Estimates, from a fitted model

For each compound: ML-estimated Debye temperature [kelvins]; ML-estimated microhardness [gigapascals]; ML-estimated enthalpy of formation [eV per atom]
Y2Co8Cu3P25 is 600 12.6 -0.53
Ti0.916Nb0.168Al0.8702Ga0.0458 is 510 6.0 -0.41
AgGa4 is 250 2.31 -0.04
MnPt3.58Pd1.42P is 250 3.88 -0.45
DyHoSb2 is 240 2.97 -1.25
LiHoS2 is 310 2.59 -2.10
K4TiO4 is 300 1.96 -2.33
C2/m Pr7P12Pd17 is 260 4.51 -1.01
Li0.255Ag0.045TaS2 is 250 4.85 -1.24
Li2Ni3Ir is 350 3.69 -0.11
GdGaBi2 is 160 1.69 -0.58
Ba6Na2Mg2Zn3As8 is 240 3.19 -0.98
Lu0.26Sc0.74MnSi is 430 8.1 -0.66
I-4m2 Cr2GePd is 310 4.56 -0.23
Ce11Pd4Sn9 is 210 3.18 -0.91
MgCu2P2 is 340 3.99 -0.38